Estimates for ideal, clean interfaces

| crystal | theory | remark | W_sep [J/m^2] |
|---|---|---|---|
| P63/mmc LiO(11-20) on Pm-3m CsBr(110) | ML-r2SCAN+rVV10 | - | 0.71 |
| film of Tl(0001) (P63/mmc) on Y3Ge5(001) (Fdd2) | ML-r2SCAN+rVV10 | - | 0.99 |
| film of VTc(110) (Pm-3m) on Si(100) (Fd-3m) | ML-r2SCAN+rVV10 | this method failed a lab check: work of separation | 3.33 |
| P42/mnm ZnF2(101) on Pnma LaGaO3(110) | ML-r2SCAN+rVV10 | - | 1.61 |
| Pd(001) bonded to PbO(001) | ML-r2SCAN+rVV10 | this method failed a lab check: a work of adhesion's change between two substrates | 1.36 |
| Cr(110) bonded to S-ended Ti2SC(0001) | ML-r2SCAN+rVV10 | this method has passed no lab check, and failed one on pairs that react | 2.77 |
| Pm-3m Ni3Si(110) on P6222 TaGe2(10-10) | ML-r2SCAN+rVV10 | - | 4.36 |
| Im-3m Li(100) on P63/mmc Re(0001) | ML-r2SCAN+rVV10 | - | 2.44 |
| film of In(101) (I4/mmm) on AgBr(110) (Fm-3m) | ML-r2SCAN+rVV10 | this method failed a lab check: work of separation | 0.8 |
| Fm-3m Co2MnSi(211) on Pm-3m SrTiO3(100) | ML-r2SCAN+rVV10 | this method failed a lab check: work of separation | 1.69 |
| film of Ta3S2(010) (Aem2) on Cr2O3(01-12) (R-3c) | ML-r2SCAN+rVV10 | this method failed a lab check: work of separation | 0.52 |
| film of ZrTe(11-20) (P-6m2) on CrB(111) (Cmcm) | ML-r2SCAN+rVV10 | - | 2.29 |
| film of TaSi2(0001) (P6422) on MgB2(10-11) (P6/mmm) | ML-r2SCAN+rVV10 | - | 2.92 |
| film of Nb2B3(010) (Cmcm) on MoC(10-10) (P-6m2) | ML-r2SCAN+rVV10 | - | 5.12 |
| film of Cu(100) (Fm-3m) on SrSn(111) (Cmcm) | ML-r2SCAN+rVV10 | - | 1.83 |
| film of HoTl(100) (Pm-3m) on YSi2(101) (I41/amd) | ML-r2SCAN+rVV10 | - | 2.66 |